Approximate values: calculated results with some random noise added.

For the energy per unit area to separate the interface into unrelaxed slabs of single-layer molybdenum disulfide contacted by zirconium ditelluride, approximate r2SCAN+rVV10 yields about 0.05 J m⁻².
Applied to single-layer platinum diselenide contacted by antimony (01-12), approximate r2SCAN+rVV10 gives the energy per unit area to separate the interface into unrelaxed slabs as about 0.43 J m⁻².
Evaluating the work per unit area to separate the interface without relaxation for a-HfSiO4 with a crystalline titanium overlayer, with 2 O/nm² at the interface (remark: a learned potential made the glass) with approximate r²SCAN gives about 3.2 J m⁻².
What does approximate r²SCAN give for the work per unit area to separate the interface without relaxation of a-SiO2 with an IrMn overlayer (remark: a learned potential made the glass)? 0.8 J m⁻².
The approximate r²SCAN prediction for the work per unit area to separate the interface without relaxation of a-HfO2 with a crystalline Hf3TaN4 overlayer, with 7 O/nm² at the interface (remark: a learned potential made the glass) is 5.7 J m⁻².
Within the approximate r²SCAN approximation, the work per unit area to separate the interface without relaxation for crystalline Nb3HfC4 on amorphous ZrO2 with 7 O/nm² between them (remark: a learned potential made the glass) takes the value 3.39 J m⁻².
For the energy per unit area to separate the interface into unrelaxed slabs of single-layer indium monoselenide contacted by tin (100), approximate r2SCAN+rVV10 yields 0.6 J m⁻².
